Calculated results with some random noise added

compound & symmetry & system & method & remark & result \\
\hline
monoclinic HfO2 & P21/c, #14 & Mg_{Hf}-H_{i} & approximate HSE06 & - & transition level above valence band (-1/-3) 4.92 eV \\
4H-SiC & P63mc, #186 & C_{Si}-C_{i} & approximate HSE06 & - & binding energy (positive if they attract) (C_Si(0) + C_i(+1) → C_Si–C_i(+1)) 3.62 eV \\
Al2O3 & C2/m & F migration by the vacancy mechanism, θ-phase, on O's site, paired with a vacancy of O, charge +1 & approximate HSE06 & At the highest saddle the closed shell isn't the lowest electronic state & migration barrier (along [0 1 0]) 4 eV \\
ordered Hf0.5Zr0.5O2 & Pc, #7 & Ga_{Hf}-Y_{Hf}, modeled as an ordered alloy & approximate HSE06 & some electrons of Ga_Hf–Y_Hf(-4) may be the host's own; the host may rearrange around Ga_Hf–Y_Hf(-4); some electrons of Ga_Hf(-3) may be the host's own; the host may rearrange around Ga_Hf(-3) & binding energy (positive if they attract) (Fermi level at the conduction band's bottom) -0.08 eV \\
α-quartz SiO2 & P3221, #154 & iron hopping between interstitial positions, 2+ charge state, unpaired electrons: 4 & approximate r2SCAN & - & migration barrier (along [0 0 1]) 0.27 eV \\